Task: estimate the ML-r²SCAN result for amorphous GeSiPS (atomic ratio Ge:Si:P:S = 20:9:18:53) (remark: a learned potential made the glass).
Answer: static dielectric constant 8.4